Estimated by a model fitted to DFT

- R-3m CdCl2(0001) on top of Fm-3m K2PdCl6(110): estimated r²SCAN+rVV10 W_sep 0.13 J m⁻²
- Fm-3m AcH2(110) on Pm-3m NiAl(110): estimated r²SCAN+rVV10 W_sep 1.78 J m⁻²
- I-43d Y2C3(110) on top of Fm-3m PrH2(110): estimated r²SCAN+rVV10 W_sep 2.02 J m⁻²
- Fm-3m Ni(100) on top of P4/mbm V3B2(201): estimated r²SCAN+rVV10 W_sep 5.09 J m⁻²
- C2/m Sr2Ru3O10(100) on R-3m PdCoO2(0001): estimated r²SCAN+rVV10 W_sep 2.1 J m⁻²
- Fd-3m YIr2(110) on top of Cmcm Pd3Te2(010): estimated r²SCAN+rVV10 W_sep 3.14 J m⁻²
- P-3m1 Nd2O3(0001) on top of Cccm SrGa2Te4(010): estimated r²SCAN+rVV10 W_sep 0.61 J m⁻²
- I4/mcm Fe2B(001) on top of P6_3/mmc C(0001): estimated r²SCAN+rVV10 W_sep 1.01 J m⁻²
- Fm-3m Cu(110) on top of R-3m YOF(0001): estimated r²SCAN+rVV10 (remark: this method failed a lab check: work of separation) W_sep 0.53 J m⁻²
- Pm-3m PrMg(110) on R-3m PtCoO2(0001): estimated r²SCAN+rVV10 W_sep 5.32 J m⁻²
- Fmmm Cs2P3(001) on top of P3_121 BeF2(10-10): estimated r²SCAN+rVV10 W_sep 0.55 J m⁻²
- P6_422 TaSi2(10-10) on top of P6_3/mmc Dy(0001): estimated r²SCAN+rVV10 W_sep 3.42 J m⁻²